Surrogate-model predictions

formula & space group & system & method & remark & result \\
\hline
Si2N2O & Cmc21 & (P_O + Cu_i) complex & estimated DFT-HSE06 & - & binding energy (positive if they attract) (between neutral defects) 4.1 eV \\
rhombohedral perovskite AlLaO3 & - & (F_O + Li_Al) complex & surrogate DFT-HSE06 & - & binding energy (positive if they attract) (F_O(+1) + Li_Al(+1) → F_O–Li_Al(+2)) 0.47 eV \\
rock-salt MgO & - & (In_Mg + Sr_Mg) complex & surrogate DFT-HSE06 & shallow levels aren't counted & transition level above valence band (+1/0) 6.03 eV \\
ZnSe & F-43m & Te migration by the interstitial mechanism, zinc-blende, charge -2 & ML-estimated DFT-r2SCAN & - & migration barrier 1.02 eV \\
zinc-blende SiGe & - & (F_Si + W_Si) complex, ordered alloy phase & surrogate DFT-HSE06 & - & binding energy (positive if they attract) (F_Si(0) + W_Si(0) → F_Si–W_Si(0)) 1.03 eV \\
monoclinic HfO2 & P21/c & Nb on Hf's site next to interstitial Co & estimated DFT-HSE06 & - & binding energy (positive if they attract) (Nb_Hf(0) + Co_i(0) → Nb_Hf–Co_i(0)) 0.44 eV \\
beta-Si3N4 & P63/m & (Ti_Si + Fe_i) complex & surrogate DFT-HSE06 & shallow levels aren't counted & transition level above valence band (+2/+1) 0.62 eV \\
monoclinic ZrO2 & P21/c & (Ca_Zr + Cr_i) complex & ML-DFT-HSE06 & - & binding energy (positive if they attract) (Ca_Zr(-2) + Cr_i(+2) → Ca_Zr–Cr_i(0)) 1.33 eV \\
quartz (SiO2) & P3221 & (As_O + O_i) complex & ML-predicted DFT-HSE06 & shallow levels aren't counted & transition level above valence band (-1/-3) 6.46 eV \\
wurtzite GaN & - & (Cu_Ga + Y_Ga) complex & estimated DFT-HSE06 & - & binding energy (positive if they attract) (Cu_Ga(-1) + Y_Ga(0) → Cu_Ga–Y_Ga(-1)) 0.16 eV \\
ZrHfO4 & Pc & (Mg_Zr + Ti_Hf) complex, ordered alloy phase & estimated DFT-HSE06 & - & binding energy (positive if they attract) (Fermi level at the conduction band's bottom) -0.53 eV \\
θ-Al2O3 & C2/m & Ag on Al's site next to Fe on Al's site & ML-estimated DFT-HSE06 & - & binding energy (positive if they attract) (Fermi level at mid-gap) 0.22 eV \\
zinc-blende InP & F-43m & (As_In + Ba_In) complex & estimated DFT-HSE06 & shallow levels aren't counted & transition level above valence band (+1/0) 0.9 eV \\
zinc-blende BAs & - & (Be_B + Na_B) complex & ML-estimated DFT-HSE06 & - & binding energy (positive if they attract) (Be_B(-1) + Na_B(0) + h⁺ → Be_B–Na_B(0)) 0.64 eV \\
cuprite Cu2O & - & (Na_i + Ni_i) complex & ML-estimated DFT-HSE06 & shallow levels aren't counted & transition level above valence band (+2/+1) 0.3 eV \\
4H-SiC & - & (B_C + N_i) complex & ML-estimated DFT-HSE06 & shallow levels aren't counted & transition level above valence band (-1/-2) 2.86 eV \\
SnO2 & P42/mnm & In migration by the interstitial mechanism, rutile, charge +1 & ML-DFT-r2SCAN & - & migration barrier 0.74 eV \\
zinc-blende GaAs & - & (As_Ga + V_Ga) complex & ML-estimated DFT-HSE06 & shallow levels aren't counted & transition level above valence band (-1/-2) 1.19 eV \\
wurtzite ZnO & - & (Nb_Zn + Sn_Zn) complex & estimated DFT-HSE06 & - & binding energy (positive if they attract) (Fermi level at the valence band's top) -2.17 eV \\
diamond (C) & - & (Ca_C + V_C) complex & estimated DFT-HSE06 & - & binding energy (positive if they attract) (between neutral defects) 9.71 eV \\
diamond cubic Si & - & (S_Si + Ni_i) complex & ML-DFT-HSE06 & - & binding energy (positive if they attract) (between neutral defects) 0.43 eV \\
α-quartz GeO2 & P3121 & Fe on Ge's site next to W on Ge's site & ML-estimated DFT-HSE06 & shallow levels aren't counted & transition level above valence band (+1/0) 3.18 eV \\
wurtzite BeO & - & vacancy-assisted diffusion of substitutional Hf on Be sites, neutral charge state & ML-estimated DFT-HSE06 & - & migration barrier 2.44 eV \\
β-Ga2O3 & C2/m & (Ba_Ga + In_Ga) complex & ML-estimated DFT-HSE06 & - & binding energy (positive if they attract) (Fermi level at the conduction band's bottom) 0 eV \\